## Cs2Cu3 intermetallic (Immm)
ML-r2SCAN results
permittivity at 633 nm (ε1): -1

## cerium sulfide (Ce2S3) (P1)
ML-r²SCAN+U shifted to the HSE06 gap results
onset of direct absorption at 10 per μm: 3.1 eV

## MgSe/AlAs0.6875Sb0.3125 heterojunction on a (001) GaAs substrate
ML-HSE06 + spin-orbit coupling results
estimated second layer's gap: 1.3 eV

## Mn4Al7Ni4BO24 (P4/nmm)
ML-r²SCAN+U results
volume: 9.3 Å³/atom

## BaSeF6 (C2)
ML-r2SCAN results
cohesive energy: 3.9 eV/atom

## Nb2Co3Ag3 intermetallic (Pmmm)
ML-r2SCAN results
lowest plasma frequency: 1.9 eV

## CoPt2Al3 (P4/mmm)
ML-r2SCAN results
elastic constant (C66): 109 GPa

## RbThS2F (P21/m)
ML-r²SCAN+rVV10 shifted to the HSE06 gap results
efficiency of an ideal solar cell 0.5 μm thick by direct absorption: 0 %

## La4Sc4Cu2NiIr2Pd (R-3m)
ML-r2SCAN results
plasmonic quality −ε1/ε2 at 633 nm: 0.1

## Zr2Cr intermetallic (I4/mmm)
ML-r2SCAN results
interband ε2 (1.5 eV): 27

## barium vanadium phosphide (Ba5V2P) (C2/c)
ML-r²SCAN+rVV10 results
states at the Fermi level: 0.57 per eV per atom

## potassium yttrium hafnium sulfide (KYHfS4) (Imma)
ML-r²SCAN shifted to the HSE06 gap results
onset of direct absorption at 10 per μm: 3.5 eV

## LiGa2AgH16N8 (P2_1)
ML-r²SCAN shifted to the HSE06 gap + spin-orbit coupling results
birefringence at long wavelengths: 0.04

## titanium rhodium tin germanide (TiRh4Sn2Ge) (P4/mmm)
ML-r2SCAN results
reflectance (450 nm): 52 %

## CaFeNi2GeAs (I-4m2)
ML-r2SCAN results
states at Fermi level: 0.51 per eV per atom

## strontium aluminum telluride (SrAl2Te4) (Fddd)
ML-r2SCAN results
vibrational free energy (298 K): -43 meV/atom